# Surrogate-model predictions for real and hypothetical materials (not simulated directly)

ML-r2SCAN + spin-orbit coupling run on BaTlON (Pbcm, No. 57) finished: r2SCAN gap with the coupling = 0.70 eV
ML-r2SCAN + spin-orbit coupling run on Fr4Cu2SbAs (Amm2) finished: r2SCAN gap with the coupling = 0.97 eV
ML-r2SCAN + spin-orbit coupling run on RbKBaP2O7 (Pna21) finished: r2SCAN gap with the coupling = 5.51 eV
ML-r2SCAN + spin-orbit coupling run on La2GaBW2O12 (P1, No. 1) finished: r2SCAN gap with the coupling = 3.80 eV
ML-r2SCAN + spin-orbit coupling run on Sr8Ca4S9O3 (P-1, No. 2) finished: r2SCAN gap with the coupling = 3.06 eV
ML-r2SCAN + spin-orbit coupling run on P28H20F6FeN4 (P-1, No. 2) finished: r2SCAN gap with the coupling = 1.69 eV
ML-r2SCAN + spin-orbit coupling run on AlSb2Te2BrI4 (C2/c, No. 15) finished: r2SCAN gap with the coupling = 0.67 eV
ML-r2SCAN + spin-orbit coupling run on SrZnMg2F8 (I-4) finished: r2SCAN gap with the coupling = 6.44 eV
ML-r2SCAN + spin-orbit coupling run on RbLiTlI3 (P21/m, No. 11) finished: r2SCAN gap with the coupling = 3.23 eV
ML-r2SCAN + spin-orbit coupling run on B22H28N2As2S2 (C2) finished: r2SCAN gap with the coupling = 3.58 eV
ML-r2SCAN + spin-orbit coupling run on Fr2PbB4O9 (C2, No. 5) finished: r2SCAN gap with the coupling = 2.26 eV
ML-r2SCAN + spin-orbit coupling run on P6H17GeN3S3 (P-1, No. 2) finished: r2SCAN gap with the coupling = 3.37 eV
ML-r2SCAN + spin-orbit coupling run on Al4BaSe7 (Pc, No. 7) finished: r2SCAN gap with the coupling = 2.96 eV
ML-r2SCAN + spin-orbit coupling run on C13H10BrN3O3 (P-1, No. 2) finished: r2SCAN gap with the coupling = 2.48 eV
ML-r2SCAN + spin-orbit coupling run on SrCu2ThS4 (C2/m) finished: r2SCAN gap with the coupling = 1.31 eV
ML-r2SCAN + spin-orbit coupling run on Al2HfS5 (I41/amd, No. 141) finished: r2SCAN gap with the coupling = 1.49 eV
ML-r2SCAN + spin-orbit coupling run on KPbSe3 (P-1) finished: r2SCAN gap with the coupling = 0.84 eV
ML-r2SCAN + spin-orbit coupling run on Bi5AlGeO12 (C2, No. 5) finished: r2SCAN gap with the coupling = 1.59 eV
ML-r2SCAN + spin-orbit coupling run on C8H10O3 (P21, No. 4) finished: r2SCAN gap with the coupling = 4.02 eV
ML-r2SCAN + spin-orbit coupling run on SrCaV2O7 (Pnma, No. 62) finished: r2SCAN gap with the coupling = 3.56 eV
ML-r2SCAN + spin-orbit coupling run on Sr4SbPO (P212121, No. 19) finished: r2SCAN gap with the coupling = 1.47 eV
ML-r2SCAN + spin-orbit coupling run on La14MoO24 (P321, No. 150) finished: r2SCAN gap with the coupling = 2.75 eV
ML-r2SCAN + spin-orbit coupling run on K3VTe2S2 (Fmm2, No. 42) finished: r2SCAN gap with the coupling = 0.94 eV
ML-r2SCAN + spin-orbit coupling run on C8H24N4O20As4 (P-1, No. 2) finished: r2SCAN gap with the coupling = 5.10 eV